Machine-learning estimates for materials that may not exist (not calculations).

monoclinic Ga2CuTlSb2Se2 (C2, monoclinic); ML-r2SCAN+rVV10; highest longitudinal-optic mode frequency at the Brillouin zone centre 247 1/cm
rhombohedral MgSrSe2 (R-3m, rhombohedral); ML-r2SCAN; highest longitudinal-optic mode frequency at the Brillouin zone centre 276 1/cm